Values estimated by a neural network for real and hypothetical materials (not first-principles results):

ML-r²SCAN+rVV10 predicts that amorphous Te73Ni18Si9 oxide (remark: a learned potential made the glass) has a Young's modulus of 48.8 GPa.
ML-r²SCAN+rVV10 predicts that amorphous Mg51K27Ta22 oxide (remark: a learned potential made the glass) has a Young's modulus of 73 GPa.
ML-r²SCAN+rVV10 predicts that amorphous (TiO₂)₀.₈₁₉(La₂O₃)₀.₀₆₄(HfO₂)₀.₁₁₇ (remark: a learned potential made the glass) has a Young's modulus of 120 GPa.
ML-r²SCAN+rVV10 predicts that amorphous P48Fe27Ti25 oxide (remark: a learned potential made the glass) has a Young's modulus of 66 GPa.
ML-r²SCAN+rVV10 predicts that amorphous Ag79Sr21 oxynitride with 26% N (remark: a learned potential made the glass) has a Young's modulus of 52.7 GPa.
ML-r²SCAN+rVV10 predicts that amorphous Zr55Fe45 oxide (remark: a learned potential made the glass) has a Young's modulus of 122 GPa.
ML-r²SCAN+rVV10 predicts that a-Hf0.64Al0.29Sc0.07OxNy (N/(N+O) = 0.06) (remark: a learned potential made the glass) has a Young's modulus of 155 GPa.
ML-DFT-r2SCAN gives amorphous Ni₇₉Ta₅B₁₆ (at.%) (remark: a learned potential made the glass; the modulus is about 15% above a fully relaxed glass's) a Young's modulus of 135 GPa.